Learned estimates of DFT results for real and hypothetical materials (not calculations)

silicon(001)–RuGa interface, with F segregation by ML-r²SCAN with HSE06 band edges (remark: this method failed a lab check) -> electron injection barrier 0.67 eV
CeCo9Ge4 (space group I4/mcm, No. 140) by ML-r2SCAN meta-GGA -> electron-phonon resistivity at 300 K 79 μΩ·cm
FeSbF7 (space group Fm-3m) by ML-r²SCAN and HSE06 -> static relative permittivity 5.26
AlGa3P4 (space group P-43m, No. 215), Al diffusing interstitially, ion charge: 3, path: the easiest by ML-HSE06 on a learned potential's paths -> migration barrier E_m 1.28 eV
silver(100)/hafnium disulfide monolayer contact by ML-r²SCAN+rVV10 with HSE06 band edges (remark: this method failed a lab check) -> electron injection barrier 0.25 eV
crystalline MoTc/a-Al2O3 stack by ML-r2SCAN meta-GGA (remark: a learned potential made the glass; this method failed a lab check) -> gate electrode EWF 4.34 eV
titanium disulfide/tungsten disulfide monolayer contact by ML-r²SCAN+rVV10 -> unrelaxed interfacial cleavage energy 0.28 J/m²
CdAlSbTe (space group Pmn21, No. 31) by ML-rev-vdW-DF2 -> formation energy from the elements -0.24 eV atom⁻¹
(1 0 0) ruthenium diantimonide surface (space group Pa-3, No. 205) by ML-r2SCAN meta-GGA -> surface formation energy 0.99 J/m²
amorphous SnNbInOx (Sn:Nb:In = 62:22:16) by ML-r²SCAN+rVV10 (remark: a learned potential made the glass) -> material density 6.18 g cm⁻³
InGaAs (37.5% In)/InAsP (75% P) heterojunction, coherently strained to (001)-oriented GaAs by ML-HSE06 + spin-orbit coupling (remark: this method failed a lab check) -> VBO (In0.375Ga0.625As − InAs0.25P0.75) 0.25 eV
Ni2In on InAs(001) by ML-r2SCAN meta-GGA -> interfacial energy γ 0.40 J/m²
BaSrY2S5 (space group P-1) by ML-r²SCAN, quasi-harmonic to first order -> α_V/3 at 300 K (r2SCAN) 12.6 10⁻⁶/K
D022 NbGa3(101)/columbite calcium metaniobate (010) contact by ML-r²SCAN+rVV10 with HSE06 band edges (remark: this method failed a lab check) -> electron injection barrier 0.90 eV
HfNb2Zn6 (space group R-3m, No. 166) by ML-r2SCAN meta-GGA -> formation energy from the elements -0.22 eV atom⁻¹
Tl2PbUSe4 (space group Pnma) by ML-r2SCAN meta-GGA -> static relative permittivity 35.1